ML estimates for possibly hypothetical materials (not first-principles results).

amorphous Si0.9Sr0.1O1.9/InP / ML-r2SCAN with hybrid band edges (remark: a learned potential made the glass; this method failed a lab check) / electron barrier: 4.01 eV